Estimates for ideal, clean interfaces

formula & method & remark & work of separation [J/m²] \\
\hline
F4̄3m ZnTe(100) on I4̄2d MgGeAs₂(001) & ML-predicted r2SCAN+rVV10 & - & 1.38 \\
P6₃/mmc Sr(0001) on Fm3̄m Cs₂SnCl₆(111) & ML-predicted r2SCAN+rVV10 & this method failed a lab check: work of separation & 2.2 \\
P3̄m1 Ag₂F(011̄1) on Pm3̄m TmIn₃(110) & ML-predicted r2SCAN+rVV10 & - & 2.29 \\
Pm3̄m SrMg(100) on F4̄3m AgI(100) & ML-predicted r2SCAN+rVV10 & this method failed a lab check: work of separation & 1.58 \\
P63/mmc Lu(0001) on Fdd2 Sr3P4(100) & ML-predicted r2SCAN+rVV10 & this method failed a lab check: work of separation & 2.27 \\
R3̄m Y₂C(0001) on Cmcm SnSe(010) & ML-predicted r2SCAN+rVV10 & this method failed a lab check: work of separation & 1.88 \\
Fm3̄m HoTe(100) on Pm3̄m Ti₃InN(110) & ML-predicted r2SCAN+rVV10 & - & 2.19 \\
Pmmn RuB₂(100) on Pnma CuSbS₂(001) & ML-predicted r2SCAN+rVV10 & this method failed a lab check: work of separation & 1.4 \\
Al₃Sc(111)/Ga-terminated Ti₂GaC(0001) & ML-predicted r2SCAN+rVV10 & this method has passed no lab check, and failed one on pairs that react & 2.47 \\
Pt(001)/Sn-terminated Zr₂SnC(0001) & ML-predicted r2SCAN+rVV10 & this method has passed no lab check, and failed one on pairs that react & 4.18 \\
P4/mmm NbRu(101) on P63/mmc TlInS2(0001) & ML-predicted r2SCAN+rVV10 & this method failed a lab check: work of separation & 0.88 \\
I4₁md TaAs(001) on F4̄3m GaSb(110) & ML-predicted r2SCAN+rVV10 & this method failed a lab check: work of separation & 2.6 \\
Pm3̄m LaZn(110) on Fm3̄m TbAs(100) & ML-predicted r2SCAN+rVV10 & - & 1.7 \\
I4/mmm VNi₃(112) on Fm3̄m ScS(100) & ML-predicted r2SCAN+rVV10 & - & 2.2 \\
Fm3̄m Rh(100) on Pm3̄m Rb₃AuO(110) & ML-predicted r2SCAN+rVV10 & this method failed a lab check: work of separation & 0.6 \\
Fm3̄m Cs₂GeF₆(110) on P4₂/mnm GeO₂(110) & ML-predicted r2SCAN+rVV10 & - & 0.39 \\
R3̄m NaLuS₂(101̄4) on R3̄m NaInS₂(101̄4) & ML-predicted r2SCAN+rVV10 & - & 1.12 \\
I4₁/amd Sn(101) on I4₁/a BaWO₄(101) & ML-predicted r2SCAN+rVV10 & this method failed a lab check: work of separation & 0.36 \\
P6₃/m AcCl₃(101̄0) on R3̄m RbYS₂(112̄0) & ML-predicted r2SCAN+rVV10 & - & 0.49 \\
Pm3̄m HoHg(111) on P6₃/mmc Ru(101̄1) & ML-predicted r2SCAN+rVV10 & - & 3.68 \\
Pm3̄m TbZn(110) on F4̄3m InAs(110) & ML-predicted r2SCAN+rVV10 & this method failed a lab check: work of separation & 1.73 \\
P4₂/mnm TiO₂(110) on Fm3̄m GeTe(111) & ML-predicted r2SCAN+rVV10 & - & 0.44 \\
I4/mmm In(110) on Pbca HfO₂(010) & ML-predicted r2SCAN+rVV10 & this method failed a lab check: work of separation & 0.76 \\
P2₁/c LaVO₄(010) on P3̄m1 Pr₂O₃(0001) & ML-predicted r2SCAN+rVV10 & - & 1.1 \\